Surrogate-model predictions

Task: estimate the ML-predicted r2SCAN+rVV10 result for the beryllium(0001) [P63/mmc]/hafnium monosilicide (001) [Pnma] interface.
Answer: separation work 2.8 J/m2

Q: What does ML-predicted r2SCAN+rVV10 give for the LiPd(0001) [P-6m2]/cobalt(100) [Fm-3m] interface?
A: The separation work is 3.2 J/m2.

Q: What does ML-predicted r2SCAN+rVV10 give for the nickel monoboride (111) [Cmcm]/lithium telluride (111) [Fm-3m] interface (remark: this method failed a lab check: work of separation)?
A: The separation work is 0.6 J/m2.

Q: What does ML-predicted r2SCAN+rVV10 give for the PZT 50/50 (110) [I4mm] [perovskite (100)]/rubidium fluoride (100) [Fm-3m] interface?
A: The separation work is 1.6 J/m2.

Task: estimate the ML-predicted r2SCAN+rVV10 result for the cadmium telluride (110) [F-43m]/copper aluminum diselenide (110) [I-42d] interface.
Answer: separation work 0.4 J/m2

Task: estimate the ML-predicted r2SCAN+rVV10 result for P-6m2 WN(10-10) on F-43m GaAs(100) (remark: this method failed a lab check: work of separation).
Answer: separation work 0.8 J/m2

Q: What does ML-predicted r2SCAN+rVV10 give for the trimolybdenum silicide (110) [Pm-3n]/Nb3Si2(100) [P4/mbm] interface?
A: The separation work is 4.8 J/m2.

Task: estimate the ML-predicted r2SCAN+rVV10 result for the copper germanium telluride (101) [Imm2]/scandium oxysulfide (0001) [P63/mmc] interface (remark: this method failed a lab check: work of separation).
Answer: separation work 0.6 J/m2

Task: estimate the ML-predicted r2SCAN+rVV10 result for the V3Sb(100) [Pm-3n]/molybdenum phosphide (10-10) [P-6m2] interface.
Answer: separation work 3.6 J/m2

Task: estimate the ML-predicted r2SCAN+rVV10 result for the rhodium(100) [Fm-3m]/Ca4Bi2O(001) [I4/mmm] interface (remark: this method failed a lab check: work of separation).
Answer: separation work 2 J/m2

Q: What does ML-predicted r2SCAN+rVV10 give for the Nb2B3(010) [Cmcm]/tantalum hemicarbide (01-11) [P-3m1] interface?
A: The separation work is 4.7 J/m2.

Task: estimate the ML-predicted r2SCAN+rVV10 result for the Co2MnSi(110) [Fm-3m]/V2Se9(110) [C2/c] interface (remark: this method failed a lab check: work of separation).
Answer: separation work 1.8 J/m2

Task: estimate the ML-predicted r2SCAN+rVV10 result for the silicon disulfide (010) [Ibam]/Mg3NF3(100) [Pm-3m] interface.
Answer: separation work 0.3 J/m2

Task: estimate the ML-predicted r2SCAN+rVV10 result for the cobalt disilicide (111) [Fm-3m]/manganese(II) fluoride (100) [P42/mnm] interface (remark: this method failed a lab check: work of separation).
Answer: separation work 0.8 J/m2

Task: estimate the ML-predicted r2SCAN+rVV10 result for the interface between titanium(0001) and molybdenum mononitride (10−10) (δ-MoN type) (remark: this method has passed no lab check, and failed one on pairs that react).
Answer: ideal work of separation (W_sep) 5 J/m2

Task: estimate the ML-predicted r2SCAN+rVV10 result for the FeAl6(111) [Cmcm]/Pd2Ge(10-10) [P-62m] interface.
Answer: separation work 3.1 J/m2

Task: estimate the ML-predicted r2SCAN+rVV10 result for P4/mmm TaRu(110) on I41/amd Sn(110).
Answer: separation work 3 J/m2

Task: estimate the ML-predicted r2SCAN+rVV10 result for the tin dioxide (100) [P42/mnm]/tin diselenide (0001) [P-3m1] interface.
Answer: separation work 0.3 J/m2

Q: What does ML-predicted r2SCAN+rVV10 give for the interface between aluminum(001) and MgB-ended magnesium diboride (10−14) (aluminium diboride type) (remark: this method has passed no lab check, and failed one on pairs that react)?
A: The ideal work of separation (W_sep) is 2 J/m2.

Q: What does ML-predicted r2SCAN+rVV10 give for the platinum(100) [Fm-3m]/chromium aluminum carbide (0001) [P63/mmc] interface?
A: The separation work is 5.9 J/m2.

Task: estimate the ML-predicted r2SCAN+rVV10 result for the Cu15Si4(100) [I-43d]/dihafnium silicide (001) [I4/mcm] interface.
Answer: separation work 4.2 J/m2

Q: What does ML-predicted r2SCAN+rVV10 give for Pnnm CaCl2(110) on I-42d CuInTe2(110)?
A: The separation work is 0.2 J/m2.

Q: What does ML-predicted r2SCAN+rVV10 give for the terbium arsenide (100) [Fm-3m]/Cs2HgO2(110) [I4/mmm] interface (remark: this method failed a lab check: work of separation)?
A: The separation work is 0.7 J/m2.

Task: estimate the ML-predicted r2SCAN+rVV10 result for Ce(001) on SnO2(100) (rutile structure) (remark: this method failed a lab check: a work of adhesion's change between two substrates).
Answer: ideal work of separation (W_sep) 5.2 J/m2

Q: What does ML-predicted r2SCAN+rVV10 give for Pnma IrSi(011) on P-62m Pt2Ge(10-10)?
A: The separation work is 3 J/m2.

Q: What does ML-predicted r2SCAN+rVV10 give for the molybdenum dioxide (100) [P21/c]/iron(100) [Im-3m] interface?
A: The separation work is 2.6 J/m2.

Q: What does ML-predicted r2SCAN+rVV10 give for P63/mmc MnSb(10-10) on I4/mmm In(101)?
A: The separation work is 1.1 J/m2.

Q: What does ML-predicted r2SCAN+rVV10 give for P63/mmc Ru(0001) on Pm-3m TiIr3(111)?
A: The separation work is 6.2 J/m2.

Task: estimate the ML-predicted r2SCAN+rVV10 result for the indium arsenide (110) [F-43m]/barium cerate (010) [Pnma] interface.
Answer: separation work 0.7 J/m2

Task: estimate the ML-predicted r2SCAN+rVV10 result for R-3m Bi(0001) on P6/mmm MgB2(10-11).
Answer: separation work 0.8 J/m2

Q: What does ML-predicted r2SCAN+rVV10 give for the cobalt monoboride (210) [Pnma]/BaMoO3(100) [Pm-3m] interface?
A: The separation work is 2.3 J/m2.

Q: What does ML-predicted r2SCAN+rVV10 give for the boron subarsenide (0001) [R-3m]/zirconia(101) [P42/nmc] interface?
A: The separation work is 2.6 J/m2.